- CuZnYSi2 in I-4m2: ML-r2SCAN meta-GGA bulk modulus 111 GPa
- YAlN2 in Pna21: ML-r2SCAN+rVV10 bulk modulus 147 GPa
- Ga3BiO6 in C2/m: ML-r2SCAN meta-GGA bulk modulus 136 GPa
- Fe2Li3O5 in Cm: ML-r2SCAN+U bulk modulus 122 GPa
- Al3PtLa4 in P4/mmm: ML-r2SCAN meta-GGA bulk modulus 58 GPa
- Ba6Co2Cu in C2/m: ML-r2SCAN+rVV10 bulk modulus 11 GPa
- Si2Ge2IrRu3 in Pmm2: ML-DFT-LDA bulk modulus 243 GPa
- RbTa2C3 in P-1: ML-r2SCAN meta-GGA bulk modulus 86 GPa
- Ge2MoO7 in Cmmm: ML-r2SCAN+rVV10 bulk modulus 229 GPa
- Sc3PO3 in C2/m: ML-r2SCAN meta-GGA bulk modulus 132 GPa
- Pt3PdZr4 in Pm: ML-r2SCAN meta-GGA bulk modulus 165 GPa
- W3Sn3Tl2Mn2F23 in C2: ML-r2SCAN+U bulk modulus 22 GPa
- Sn2Rh in I41/acd: ML-r2SCAN+rVV10 bulk modulus 122 GPa
- AlAgPdZr in F-43m: ML-r2SCAN meta-GGA bulk modulus 144 GPa
- Mn5Ti3HfSb3 in Cmmm: ML-r2SCAN meta-GGA bulk modulus 84 GPa
- Ca3SN4 in Fmm2: ML-r2SCAN meta-GGA bulk modulus 96 GPa